Sm32Ge16Pd7Au (Cm) | ML-DFT-r2SCAN | ħω_p 1.18 eV
In0.0625Ga0.9375N/In0.25Al0.75N on GaN(0001) | ML-HSE06+SOC (remark: this method failed a lab check) | valence-band edge of In0.0625Ga0.9375N above that of In0.25Al0.75N 0.23 eV